Estimates for ideal, clean interfaces

We ran ML-r2SCAN+rVV10 on cubic MgCu2 (100) deposited on rhombohedral NaTmS2 (10-14) (remark: this method failed a lab check: work of separation) and found that its work of separation is 1.18 J/m².
We ran ML-r2SCAN+rVV10 on monoclinic Ni3Sn4 (20-1) deposited on rhombohedral CuInO2 (01-12) (remark: this method failed a lab check: work of separation) and found that its work of separation is 1.08 J/m².
When monoclinic CuAl (001) deposited on orthorhombic PtGeSe (010) is calculated with ML-r2SCAN+rVV10 (remark: this method failed a lab check: work of separation), the work of separation is 1.42 J/m².
We ran ML-r2SCAN+rVV10 on Co(0001) on HfSiO4(101) (zircon structure) (remark: this method failed a lab check: a work of adhesion's change between two substrates) and found that its work of separation is 1.33 J/m².
We ran ML-r2SCAN+rVV10 on orthorhombic SrSn (111) deposited on monoclinic Ni3Sn4 (100) and found that its work of separation is 1.95 J/m².
When cubic V (100) deposited on cubic ScSb (100) is calculated with ML-r2SCAN+rVV10, the work of separation is 3 J/m².
We ran ML-r2SCAN+rVV10 on cubic Nb3Ge (100) deposited on rhombohedral ZnPtF6 (01-12) (remark: this method failed a lab check: work of separation) and found that its work of separation is 4.68 J/m².
When cubic LaN (100) deposited on rhombohedral Al2O3 (11-23) is calculated with ML-r2SCAN+rVV10, the work of separation is 2.2 J/m².
When hexagonal Nb3Se4 (11-20) deposited on cubic BeS (111)A is calculated with ML-r2SCAN+rVV10 (remark: this method failed a lab check: work of separation), the work of separation is 0.54 J/m².
We ran ML-r2SCAN+rVV10 on tetragonal TiAl (001) deposited on cubic CdTe (100) (remark: this method failed a lab check: work of separation) and found that its work of separation is 2.63 J/m².
We ran ML-r2SCAN+rVV10 on cubic NiAl (110) deposited on orthorhombic NiB (111) and found that its work of separation is 3.44 J/m².
We ran ML-r2SCAN+rVV10 on HfSiO4 (101) (zircon type) with a La (001) overlayer (remark: this method failed a lab check: a work of adhesion's change between two substrates) and found that its work of separation is 1.83 J/m².
When orthorhombic NiB (111) deposited on tetragonal Bi2O2Te (101) is calculated with ML-r2SCAN+rVV10 (remark: this method failed a lab check: work of separation), the work of separation is 0.99 J/m².
When cubic LaRh2 (110) deposited on orthorhombic CdP2 (100) is calculated with ML-r2SCAN+rVV10 (remark: this method failed a lab check: work of separation), the work of separation is 2.15 J/m².
When F-43m ErAuSn(110) on P-3m1 ZrS2(0001) is calculated with ML-r2SCAN+rVV10, the work of separation is 1.23 J/m².
When rhombohedral CdCN2 (11-20) deposited on cubic K2Te (110) is calculated with ML-r2SCAN+rVV10, the work of separation is 0.81 J/m².
When monoclinic NbSe3 (001) deposited on cubic Pb (110) is calculated with ML-r2SCAN+rVV10, the work of separation is 0.7 J/m².
When Al3Sc(111) on Ta-ended TaN(0001) (ε-TaN structure) is calculated with ML-r2SCAN+rVV10 (remark: this method has passed no lab check, and failed one on pairs that react), the work of separation is 4.44 J/m².
When tetragonal Zr5Te4 (100) deposited on cubic HoTl (110) is calculated with ML-r2SCAN+rVV10, the work of separation is 1.22 J/m².
We ran ML-r2SCAN+rVV10 on Pm-3m ScPt3(111) on Fd-3m SrPd2(111) and found that its work of separation is 2.89 J/m².
We ran ML-r2SCAN+rVV10 on hexagonal BeO (10-10) deposited on orthorhombic Bi2GeO5 (110) and found that its work of separation is 1.2 J/m².
When cubic PrMg (110) deposited on cubic Cu3TaSe4 (100) is calculated with ML-r2SCAN+rVV10 (remark: this method failed a lab check: work of separation), the work of separation is 1.55 J/m².
When cubic NaF (100) deposited on tetragonal SnO2 (101) is calculated with ML-r2SCAN+rVV10, the work of separation is 0.62 J/m².
We ran ML-r2SCAN+rVV10 on AlF3 (11−20) (rhombohedral trifluoride type) with a Na (110) overlayer (remark: this method failed a lab check: a work of adhesion's change between two substrates) and found that its work of separation is 0.58 J/m².
We ran ML-r2SCAN+rVV10 on P-3m1 SiTe2(0001) on P63/mmc V2AlC(10-10) and found that its work of separation is 1.3 J/m².
When tetragonal SnO2 (100) deposited on cubic C (100) is calculated with ML-r2SCAN+rVV10, the work of separation is 2.34 J/m².
We ran ML-r2SCAN+rVV10 on cubic TiC (100) deposited on orthorhombic V2C (010) and found that its work of separation is 3.61 J/m².
We ran ML-r2SCAN+rVV10 on cubic PdGa (100) deposited on orthorhombic W2C (111) and found that its work of separation is 3.39 J/m².
When I4/mmm SrGa4(101) on Fm-3m HfN(100) is calculated with ML-r2SCAN+rVV10, the work of separation is 1.69 J/m².
When tetragonal TiH2 (101) deposited on rhombohedral CuInO2 (11-20) is calculated with ML-r2SCAN+rVV10 (remark: this method failed a lab check: work of separation), the work of separation is 1.81 J/m².
When P6222 NbGe2(0001) on Pnma Ca2Ge(100) is calculated with ML-r2SCAN+rVV10 (remark: this method failed a lab check: work of separation), the work of separation is 1.52 J/m².
We ran ML-r2SCAN+rVV10 on orthorhombic SrSn (010) deposited on monoclinic LaVO4 (010) (remark: this method failed a lab check: work of separation) and found that its work of separation is 0.78 J/m².